{"formula": "H27C30SeN2O9", "sg": "I212121", "xc": "ML-hybrid DFT (HSE06)", "predicted band gap [eV]": 2.27}
{"formula": "Na8La10N2Se17", "sg": "Cm", "xc": "ML-hybrid DFT (HSE06)", "predicted band gap [eV]": 2.09}
{"formula": "(NH4)3HgLiAl7TlF30", "sg": "P1", "xc": "ML-hybrid DFT (HSE06)", "predicted band gap [eV]": 5.08}
{"formula": "Li2ReBr6", "sg": "R-3", "xc": "ML-hybrid DFT (HSE06)", "predicted band gap [eV]": 2.66}
{"formula": "Li2MgSiTe4", "sg": "I-42m", "xc": "ML-hybrid DFT (HSE06)", "predicted band gap [eV]": 2.17}
{"formula": "Sn5O9S", "sg": "P-1", "xc": "ML-hybrid DFT (HSE06)", "predicted band gap [eV]": 2.74}
{"formula": "CsSePS4", "sg": "Pnma", "xc": "ML-hybrid DFT (HSE06)", "predicted band gap [eV]": 2.77}
{"formula": "BiIrF6", "sg": "R-3", "xc": "ML-hybrid DFT (HSE06)", "predicted band gap [eV]": 3.68}
{"formula": "Ag2CdSiSe3S", "sg": "Cm", "xc": "ML-GW (G₀W₀@r2SCAN)", "predicted band gap [eV]": 1.62}
{"formula": "Na2InGaTe4", "sg": "I-4", "xc": "ML-hybrid DFT (HSE06)", "predicted band gap [eV]": 2.23}
{"formula": "Rb3Sc3PoSe5", "sg": "Cm", "xc": "ML-hybrid DFT (HSE06)", "predicted band gap [eV]": 1.78}
{"formula": "Ac4Zr18TiTeO46", "sg": "P-1", "xc": "an ML model of an optimally tuned hybrid", "predicted band gap [eV]": 4.15}
{"formula": "KRaBr2F", "sg": "P21/m", "xc": "ML-hybrid DFT (HSE06)", "predicted band gap [eV]": 5.60}
{"formula": "Ba3Sr3Mg9Sb5As3P2", "sg": "R3m", "xc": "ML-GW (G₀W₀@r2SCAN)", "predicted band gap [eV]": 1.72}
{"formula": "TbTm6Co5Si15", "sg": "Cmmm", "xc": "ML-hybrid DFT (HSE06)", "remark": "4f levels left out", "predicted band gap [eV]": 0.00}
{"formula": "Bi2MnHfS6", "sg": "P21/c", "xc": "ML-hybrid DFT (HSE06)", "predicted band gap [eV]": 2.06}
{"formula": "MgIn7V7O28(SO4)", "sg": "Cm", "xc": "ML-hybrid DFT (HSE06)", "predicted band gap [eV]": 4.47}
{"formula": "Ag4MgBeSi2S8", "sg": "P-4", "xc": "ML-DD-r2SCANH with spin-orbit coupling", "predicted band gap [eV]": 3.60}
{"formula": "C12H6Cl4", "sg": "P21", "xc": "ML-hybrid DFT (HSE06)", "predicted band gap [eV]": 4.13}
{"formula": "YbBiCl6", "sg": "C2", "xc": "ML-hybrid DFT (HSE06)", "predicted band gap [eV]": 2.89}
{"formula": "CaSn2Cl6", "sg": "P42/mnm", "xc": "ML-hybrid DFT (HSE06)", "predicted band gap [eV]": 3.59}
{"formula": "K2CuAuSe4", "sg": "Amm2", "xc": "ML-hybrid DFT (HSE06)", "predicted band gap [eV]": 1.01}
{"formula": "K4Mn8Fe3AlO16", "sg": "P-4m2", "xc": "ML-hybrid DFT (HSE06)", "predicted band gap [eV]": 2.10}
{"formula": "Cs2VS3", "sg": "Cmcm", "xc": "ML-hybrid DFT (HSE06)", "predicted band gap [eV]": 2.06}